Machine-learning estimates, not calculations

I-42d CuAlSe₂ (110) grown on Pnma SrZnO₂ (101) | ML-predicted r2SCAN+rVV10 | W_sep 0.99 J/m²
Pm-3m ScAl₃ (111) grown on R-3m Sb (0001) | ML-predicted r2SCAN+rVV10 | W_sep 0.89 J/m²
Im-3m Nb (100) grown on I4₁/amd Sn (110) | ML-predicted r2SCAN+rVV10 | W_sep 3.02 J/m²
I4/mcm Nb5Si3(100) on Im-3m W(100) | ML-predicted r2SCAN+rVV10 | W_sep 5.04 J/m²
Pmmn Cu₃Ge (001) grown on Fm-3m ZrC (100) | ML-predicted r2SCAN+rVV10 | W_sep 2.14 J/m²
Fm-3m YH₂ (111) grown on P6₃/mmc Er (10-11) | ML-predicted r2SCAN+rVV10 | W_sep 1.88 J/m²
Pnma Cr₃C (010) grown on Fm-3m Th (111) | ML-predicted r2SCAN+rVV10 | W_sep 3.74 J/m²
Cmcm BaCu4S3(011) on R-3m KHoS2(10-14) | ML-predicted r2SCAN+rVV10 | W_sep 0.86 J/m²
Fm-3m Co₂MnSi (211) grown on Pm-3m PbTiO₃ (100) | ML-predicted r2SCAN+rVV10 (remark: this method failed a lab check: work of separation) | W_sep 1.74 J/m²
P-6m2 WC(10-10) on Pm-3m Ti3AlN(110) | ML-predicted r2SCAN+rVV10 | W_sep 5.29 J/m²
Pm-3m SrMg (111) grown on Cmcm YGe₃ (001) | ML-predicted r2SCAN+rVV10 | W_sep 1.71 J/m²
P6₃/mcm Hf₅Si₃ (10-10) grown on Fd-3m LaRh₂ (100) | ML-predicted r2SCAN+rVV10 | W_sep 4 J/m²
Pm-3m YZn (110) grown on P6₃/mmc Zn (0001) | ML-predicted r2SCAN+rVV10 | W_sep 2.11 J/m²
Im-3m Nb (110) grown on I-4 BAsO₄ (100) | ML-predicted r2SCAN+rVV10 (remark: this method failed a lab check: work of separation) | W_sep 3.74 J/m²
Pm-3m BaSnO₃ (110) grown on R-3m Sr₂NBr (10-14) | ML-predicted r2SCAN+rVV10 | W_sep 0.94 J/m²
P-3m1 SrMg₂Bi₂ (0001) grown on R-3m Sb₂Te₃ (0001) | ML-predicted r2SCAN+rVV10 | W_sep 0.38 J/m²
P63/mmc C(0001) on R-3m RbLuSe2(0001) | ML-predicted r2SCAN+rVV10 (remark: this method failed a lab check: work of separation) | W_sep 0.23 J/m²
Fm-3m LiF(100) on I4/mmm Ca4As2O(001) | ML-predicted r2SCAN+rVV10 | W_sep 0.44 J/m²
R-3m RbTmO₂ (0001) grown on Pnnm FeAs₂ (001) | ML-predicted r2SCAN+rVV10 | W_sep 0.4 J/m²
Ba(110) on ZrSi(210) (FeB structure) | ML-predicted r2SCAN+rVV10 (remark: this method has passed no lab check, and failed one on pairs that react) | W_sep 1.49 J/m²
P6₃mc CdBr₂ (0001) grown on I4₁/amd Mg₂NF (101) | ML-predicted r2SCAN+rVV10 | W_sep 0.35 J/m²
Cu(111) on In2O3(11−20) (corundum structure) | ML-predicted r2SCAN+rVV10 (remark: this method failed a lab check: a work of adhesion's change between two substrates) | W_sep 1.5 J/m²
I4/mcm W5Si3(110) on I4/mcm Mo5Si3(101) | ML-predicted r2SCAN+rVV10 | W_sep 4.6 J/m²
film of Pt (111) on B-ended ScB₂ (11−21) | ML-predicted r2SCAN+rVV10 (remark: this method has passed no lab check, and failed one on pairs that react) | W_sep 4.99 J/m²
P63/m Nb3S4(10-10) on P-31m Ta2N(0001) | ML-predicted r2SCAN+rVV10 | W_sep 2.84 J/m²
C2/m Nb6C5(021) on P4/mmm FePt(101) | ML-predicted r2SCAN+rVV10 | W_sep 2.86 J/m²
Pm-3m Ti₃InN (100) grown on P6/mmm YSi₂ (11-20) | ML-predicted r2SCAN+rVV10 | W_sep 2.91 J/m²
R-3m SrCN₂ (01-12) grown on Fd-3m MgAl₂O₄ (110) | ML-predicted r2SCAN+rVV10 | W_sep 1.14 J/m²
Pm-3m ZrRh3(110) on I-42d ZnSiAs2(110) | ML-predicted r2SCAN+rVV10 (remark: this method failed a lab check: work of separation) | W_sep 3.51 J/m²
I4/mcm CsN₃ (100) grown on P6₃/mmc TlInS₂ (0001) | ML-predicted r2SCAN+rVV10 | W_sep 0.26 J/m²
Pm-3m CoAl (110) grown on Pmmn Cu₃Al (100) | ML-predicted r2SCAN+rVV10 | W_sep 3.79 J/m²
P6₃/mmc MnAs (10-10) grown on Cmcm V₂B₃ (010) | ML-predicted r2SCAN+rVV10 | W_sep 2.94 J/m²